Estimates for ideal, clean interfaces

{"formula": "γ′-Cu3Al(001) on a β-TeO3(0001) substrate", "xc": "estimated r²SCAN+rVV10", "remark": "this method failed a lab check: work of separation", "interfacial work of separation [J/m2]": 4.64}